crystal; symmetry; case; theory; E_form [eV]
tetragonal VFe2Si2 (vanadium iron silicide); I4/mmm; neutral Fe monovacancy (v_Fe), in the iron-rich limit; ML-r2SCAN; 1.11
Sc2Si2O7; C2/m; neutral O vacancy, O-rich; ML-r2SCAN; 5.79
triclinic GeO4Ti; P1; neutral Ti monovacancy (V_Ti), in the titanium-rich limit; ML-r2SCAN; 14.49
Sc5GeS5; C2/m; neutral S vacancy, S-rich; ML-r2SCAN; 4.52
monoclinic Fe3NiP4 (iron nickel phosphide); Pm; neutral Ni monovacancy (V_Ni), in the nickel-rich limit; ML-r2SCAN; 1.68
La5GeS4; I4/m; neutral S vacancy, S-rich; ML-r2SCAN; 5.20
orthorhombic Ti3AuC (titanium gold carbide); Cmcm; neutral Au monovacancy (V_Au), in the gold-rich limit; ML-r2SCAN; 2.92
orthorhombic Cs2O3 (cesium oxide); Fdd2; neutral O monovacancy (V_O), in the oxygen-rich limit; ML-HSE06; 0.32